Machine-learning estimates, not calculations

ML-predicted HSE06 predicts that S on Ge's site next to interstitial Ni in germanium has a binding energy when E_F lies at the valence band's top of 0.1 eV. ML-predicted HSE06 predicts that a complex of the Zr_Si substitutional defect and substitutional Al on the Si site at nearest-neighbour separation in beta-Si3N4 has a fixed-charge binding energy for Al_Si(-1) + Zr_Si(0) → Al_Si–Zr_Si(-1) of -0.03 eV.